Neural-network predictions for known or invented materials:

Calculations on the interchange of one Fe atom and one Nb atom in iron(III) niobate (space group P2/c) (charge: 0) with ML-DFT (r2SCAN) yield an energy to exchange two nearby atoms of 0.92 eV.

With ML-DFT (r2SCAN), we obtain for Ga and Zn on each other's sites in CaZn6GaAuO10 (space group P4) (charge: 0) an energy to exchange two nearby atoms of -0.29 eV.

With ML-DFT (r2SCAN), we obtain for Ni and Lu on each other's sites in NiLu2O4 (space group Pnma) (charge: 0) an energy to exchange two nearby atoms of 1.59 eV.

With ML-DFT (r2SCAN), we obtain for Rh and Hf on each other's sites in HfRhP (space group Pnma) (charge: 0) an energy to exchange two nearby atoms of 3.82 eV.

With ML-DFT (r2SCAN), we obtain for the interchange of one Mn atom and one Si atom in Mn4Si7 (space group P-4c2) (charge: 0) an energy to exchange two nearby atoms of 3.83 eV.

With ML-DFT (r2SCAN), we obtain for the interchange of one Ir atom and one Ga atom in Ga3Ir (space group P42/mnm) (charge: 0) an energy to exchange two nearby atoms of 2.23 eV.

With ML-r2SCAN+U, we obtain for the interchange of one Mn atom and one V atom in VMn2F6 (space group P42/mnm) (charge: 0) an energy to exchange two nearby atoms of 0.80 eV.

Calculations on the interchange of one Sb atom and one Mn atom in Sb2MnS4 (space group C2/m) (charge: 0) with ML-DFT (r2SCAN) yield an energy to exchange two nearby atoms of 0.66 eV.

With ML-DFT (r2SCAN), we obtain for Ru and Au on each other's sites in Y4Ru2Au (space group R-3m) (charge: 0) an energy to exchange two nearby atoms of 0.04 eV.

Calculations on the interchange of one Ta atom and one Fe atom in Fe2TaTi (space group P4/mmm) (charge: 0) with ML-DFT (r2SCAN) yield an energy to exchange two nearby atoms of 1.16 eV.

With ML-DFT (r2SCAN), we obtain for the interchange of one In atom and one Sr atom in InSr2N (space group P21/m) (charge: 0) an energy to exchange two nearby atoms of 2.46 eV.

Calculations on the interchange of one Sc atom and one Te atom in In3Sc5TeS8 (space group Pccm) (charge: 0) with ML-r2SCAN+rVV10 yield an energy to exchange two nearby atoms of 3.80 eV.

With ML-DFT (r2SCAN), we obtain for the interchange of one Ba atom and one Ca atom in Ir3In19Ca3Ba4 (space group I4mm) (charge: 0) an energy to exchange two nearby atoms of -0.02 eV.

With ML-r2SCAN+rVV10, we obtain for As and Sn on each other's sites in La12Sn3As6Se2S (space group P-43m) (charge: 0) an energy to exchange two nearby atoms of -0.03 eV.

With ML-DFT (r2SCAN), we obtain for the interchange of one Bi atom and one Sb atom in Sb2CBi (space group P63/mmc) (charge: 0) an energy to exchange two nearby atoms of 0.01 eV.

With ML-DFT (r2SCAN), we obtain for the interchange of one Zn atom and one Pd atom in Zn4PdZr (space group P21/m) (charge: 0) an energy to exchange two nearby atoms of 0.25 eV.

With ML-DFT (r2SCAN), we obtain for the interchange of one Be atom and one Sn atom in PtSnBe (space group C2/m) (charge: 0) an energy to exchange two nearby atoms of 1.53 eV.

Calculations on Se and Ca on each other's sites in Ca2SeS (space group P4/nmm) (charge: 0) with ML-DFT (r2SCAN) yield an energy to exchange two nearby atoms of 8.25 eV.

With ML-DFT (r2SCAN), we obtain for the interchange of one Si atom and one Hf atom in Hf5Si4 (space group Pnma) (charge: 0) an energy to exchange two nearby atoms of 4.78 eV.

Calculations on the interchange of one As atom and one Ru atom in CrAs2Ru2 (space group Cm) (charge: 0) with ML-DFT (r2SCAN) yield an energy to exchange two nearby atoms of 2.58 eV.

Calculations on the interchange of one Mo atom and one Zr atom in MoZrSi (space group Pnma) (charge: 0) with ML-DFT (r2SCAN) yield an energy to exchange two nearby atoms of 1.67 eV.

Calculations on the interchange of one Zn atom and one Ca atom in Ga9Zn2Ca3 (space group Immm) (charge: 0) with ML-DFT (r2SCAN) yield an energy to exchange two nearby atoms of 1.51 eV.

Calculations on the interchange of one Sr atom and one Y atom in Y3Sr (space group R-3m) (charge: 0) with ML-DFT (r2SCAN) yield an energy to exchange two nearby atoms of 0.16 eV.

With ML-DFT (r2SCAN), we obtain for the interchange of one Ni atom and one In atom in In2Ni2Ca (space group I4/mmm) (charge: 0) an energy to exchange two nearby atoms of 1.12 eV.

Calculations on the interchange of one Ga atom and one Sc atom in Ga20V2Sc (space group Fd-3m) (charge: 0) with ML-DFT (r2SCAN) yield an energy to exchange two nearby atoms of 1.26 eV.

With ML-r2SCAN+rVV10, we obtain for F and O on each other's sites in C20H20F6O4PSe12 (space group P-1) (charge: 0) an energy to exchange two nearby atoms of 2.03 eV.

With ML-DFT (r2SCAN), we obtain for the interchange of one Al atom and one Zn atom in AlZnTi (space group P63/mmc) (charge: 0) an energy to exchange two nearby atoms of 0.24 eV.

With ML-DFT (r2SCAN), we obtain for the interchange of one Co atom and one Ge atom in Co2La3Ge3N (space group C2) (charge: 0) an energy to exchange two nearby atoms of 1.84 eV.

With ML-DFT (r2SCAN), we obtain for the interchange of one Yb atom and one Pd atom in YbPdS (space group P213) (charge: 0) an energy to exchange two nearby atoms of 2.40 eV.

With ML-DFT (r2SCAN), we obtain for the interchange of one Au atom and one Hf atom in AuHf4As (space group P4/mcc) (charge: 0) an energy to exchange two nearby atoms of 2.18 eV.

With ML-DFT (r2SCAN), we obtain for the interchange of one Al atom and one Gd atom in Al4Gd4O11 (space group Pm) (charge: 0) an energy to exchange two nearby atoms of 4.30 eV.

With ML-DFT (r2SCAN), we obtain for the interchange of one Pd atom and one Ni atom in Pd4NiPr (space group Cmcm) (charge: 0) an energy to exchange two nearby atoms of 0.23 eV.